Machine-learning estimates, not calculations

ML-estimated HSE run on TiO2 (I41/amd), Cl migration by the interstitial mechanism, anatase, charge +3 finished: migration barrier = 1.48 eV
estimated HSE run on corundum aluminum oxide (R-3c), P–vacancy pair moving on the O sublattice, singly negative finished: migration barrier = 5.05 eV